# A fitted model's guesses for possibly hypothetical materials

| Crystal | Symmetry | System | Theory | Result |
|---|---|---|---|---|
| Bi25VO40 | C2 | Bi migration by the vacancy mechanism, charge: 2, path: the easiest | ML-HSE06 on a learned potential's paths | migration barrier 1.33 eV |
| MnGa4NiS8 | C2/c | - | ML-r²SCAN | hole mass 3.7 m_e |